These calculated values have been blurred a little, so none is exact.

Note that the approximate PBE0 pairing energy (isolated defects minus complex) for Si$_\text{Sc}^{•}$ + Si$_\text{Sc}^{•}$ -> (Si$_\text{Sc}$–Si$_\text{Sc}$)$^{••}$ for Si on Sc's site next to Si on Sc's site in cubic Sc2O3 (Ia-3) is 0.20 eV.
The approximate r2SCAN barrier height for electrons going from GaAs to Al$_{0.5}$Ga$_{0.5}$As for the Al$_{0.5}$Ga$_{0.5}$As/GaAs(001) interface is about 0.34 eV.
For the 2D heterostructure PtTe$_{2}$/MoSe$_{2}$, the barrier height for electrons going from MoSe$_{2}$ to PtTe$_{2}$ expected from approximate r2SCAN+rVV10 with HSE06 band edges is -0.4 eV.
[approximate HSE06] The pairing energy (isolated defects minus complex) for Fermi energy at mid-gap for the (Re$_\text{Mo}$ + Se$_\text{S}$) complex in 2H-molybdenum disulfide (P6$_{3}$/mmc, #194) (remark: the donor level of Re_Mo is probably too deep) is 0.04 eV.
If you need the E$_{rel}$ (lowest found at r = 4.3 Å, q = -1, zero at the nearest pair) for C on O's site next to F on O's site in monoclinic ZrO2 (P21/c), approximate r2SCAN gives about 0.06 eV.
